A fitted model's guesses for materials that may not exist (not calculations).

| Formula | Space group | System | Functional | Remark | Result |
|---|---|---|---|---|---|
| InBiO3 | Pnma | Sn on In's site, in the growth that favours it most | ML-r2SCAN with HSE06 band edges | further charges may be stable | ΔH_f (E_F = E_VBM + E_g/2) 0.2 eV |
| amorphous Hf57Ti35Ge8 oxide | - | - | ML-DFT (r2SCAN) | a learned potential made the glass | static dielectric constant 21 |
| Be₂PN₃ | Imm2 | - | ML-DFT (r2SCAN) | - | CBM effective mass 0.4 m0 |
| Ca₈Bi₅At | I-4 | - | ML-r2SCAN+rVV10 | - | formation enthalpy -1.1 eV atom⁻¹ |
| Hf6AuAl | Pm-3 | (211) surface | ML-DFT (r2SCAN) | - | O adsorption energy (r2SCAN) -3.7 eV |
| amorphous 66.3ZnO-20.5In₂O₃-13.3GeO₂ (mol%) | - | - | ML-DFT (r2SCAN) | a learned potential made the glass | static dielectric constant 14 |
| Mg6Zr2CoSi | Cm | - | ML-DFT (r2SCAN) | - | bulk modulus K 62 GPa |
| C₁₈H₂₀N₄O₈ | P-1 | - | ML-DFT (r2SCAN) | - | CBM effective mass 7 m0 |
| NaPF₆ | Fm-3m | - | ML-hybrid DFT (HSE06) | - | ε_∞ 1.9 |
| Y₅Sc₄Mg | P4/mmm | - | ML-DFT (r2SCAN) | - | Drude plasma energy ħΩ_p 2.1 eV |
| amorphous In₂₁Ge₁₆Te₄₉Se₁₄ | - | - | ML-DFT (r2SCAN) | a learned potential made the glass | static dielectric constant 23 |
| AlGa₇N₈ | Cm | substitutional C on the N site | ML-r2SCAN with HSE06 band edges | further charges may be stable | (0/−) charge transition level above the VBM 1.0 eV |